Neural-network predictions:

Compound; Symmetry; Case; Method; Remark; Formation energy at the VBM for charge state 0 [eV]
Mg5BaSb2As2; P-1; Ba_Mg defect, in the growth that favours it most; ML-r2SCAN+rVV10 with HSE06 band edges; further charges may be stable; 1.32
SnBeCu2Se4; I-4; H_i defect, in the growth that favours it most; ML-r2SCAN with HSE06 band edges; further charges may be stable; 2.09